Estimated by a model fitted to DFT

We ran ML-estimated hybrid DFT (HSE06) on the P-Si pair (P_Si–Si_i) in Si and found that its binding energy (positive if they attract) (P_Si(+1) + Si_i(-1) → P_Si–Si_i(0)) is 1.2 eV.
We ran ML-hybrid DFT (HSE06) on the I-C pair (I_Te–C_i) in CdTe (remark: shallow levels aren't counted) and found that its transition level below conduction band (+3/+1) is 1.46 eV.
When the C-Cu pair (C_i–Cu_i) in monoclinic HfO2 is calculated with ML-predicted hybrid DFT (HSE06), the binding energy (positive if they attract) (between neutral defects) is 2.48 eV.
When the Be-Be pair (Be_W–Be_i) in 2H-WSe2 [P63/mmc] is calculated with ML-hybrid DFT (HSE06), the binding energy (positive if they attract) (Be_W(-3) + Be_i(+1) → Be_W–Be_i(-2)) is 2.9 eV.